Properties predicted by machine learning for possibly hypothetical materials (not first-principles results).

crystal & symmetry & theory & E$_{coh}$ (SOC) [eV atom⁻¹] \\
\hline
Sc2CuGa6 & Cmmm & ML-DFT (r2SCAN) & 3.61 \\
BiSbP & #12 & ML-r²SCAN+rVV10 & 2.70 \\
Ba-La-Au-Zn compound BaLaAuZn & #216 & ML-DFT (r2SCAN) & 3.19 \\
titanium iridium telluride Ti$_3$IrTe$_8$ & #166 & ML-r²SCAN+rVV10 & 3.94 \\
cesium sodium bismuth arsenide Cs$_4$Na$_2$BiAs & #187 & ML-r²SCAN+rVV10 & 1.77 \\
SrO$_3$Ir$_2$ & #26 & ML-DFT (r2SCAN) & 5.27 \\
magnesium zirconium scandium nitride MgZr$_4$ScN$_2$ & #21 & ML-r²SCAN+rVV10 & 5.93 \\
La-Y-Sn compound La$_2$YSn$_2$ & #4 & ML-DFT (r2SCAN) & 4.44 \\
TiMn$_2$Sn$_3$Rh$_2$Au$_2$ & #123 & ML-DFT (r2SCAN) & 4.13 \\
ScSi$_5$PdRh$_6$ & #49 & ML-DFT (r2SCAN) & 5.74 \\
Ti8Au & I4/mmm & ML-DFT (r2SCAN) & 4.60 \\
Mo3PdAu & I4mm & ML-DFT (r2SCAN) & 4.86 \\